Values estimated by a neural network for known or invented materials:

ML-r2SCAN+rVV10 run on Ta3Sn2Sb3 in P1, (010) surface finished: specific surface energy = 1.28 J m-2
ML-r2SCAN+rVV10 with HSE06 band edges run on Ca4Gd4SbAsO6 in P-1, Sb vacancy, in the growth that favours it most (remark: further charges may be stable) finished: ΔH_f (E_F = E_VBM + E_g/2) = 0.97 eV
an ML model of the study of a defect (r2SCAN, against HSE06's band edges) run on Bi2O2(SO4) in C2/c, #15, H_i (remark: further charges may be stable) finished: ΔE_f of the defect at midgap under optimal growth conditions for its formation = 0.71 eV
ML-HSE06 hybrid DFT run on chromium oxide Cr2O3 in R-3, #148 finished: optical dielectric constant = 5.07
ML-DD-RSH-CAM run on cadmium phosphide CdP2 in Pna21, #33, Ni_P (remark: further charges may be stable) finished: (0/+) thermodynamic transition level above the valence band edge = 0.32 eV
ML-r2SCAN+rVV10 run on Ta(110) on TiC(001) (rock salt structure) (remark: this method failed a lab check) finished: work of separation (WoS) = 3.99 J m-2
ML-HSE06 hybrid DFT run on lithium magnesium bismuth telluride Li3MgBiTe in R3m, #160 finished: optical dielectric constant = 7.14
ML-r2SCAN meta-GGA run on intermetallic Co5FeBa2 in Amm2, #38 finished: bulk elastic modulus = 53 GPa